Estimates for ideal, clean interfaces

Within ML-predicted r2SCAN+rVV10, trigonal AgScSe₂(10-12) with a hexagonal lead iodide (0001) overlayer is found to have a W_sep of 0.3 J/m².